Estimated by a model fitted to DFT

We ran ML-estimated HSE06 on titanium hopping between interstitial positions in 3C-carborundum (space group F-43m) (q = 0) and found that its migration barrier is 2.19 eV. We ran ML-estimated HSE06 on gold hopping between interstitial positions in polar orthorhombic hafnium dioxide (space group Pca21) (q = +1) and found that its migration barrier is 1.25 eV.